Within ML-r²SCAN, an isolated La solute atom in palladium is found to have a solution energy referenced to the solute's elemental chemical potential of -2.6 eV. the palladium(110) [Fm3̄m]/AlInAs₂(100) [P4̄m2] [zincblende (110)] interface was studied in ML-r2SCAN+rVV10 with HSE06 band edges (remark: this method failed a lab check), where its n-type Schottky barrier equals 0.7 eV. the (110) cubic tripotassium antimonide surface [#225] was studied in ML-r2SCAN+rVV10, where its E_vac − E_VBM equals 2.6 eV. PdCu on H-terminated diamond(001) was studied in ML-r2SCAN with HSE06 band edges (remark: this method failed a lab check), where its n-type Schottky barrier equals 4.9 eV.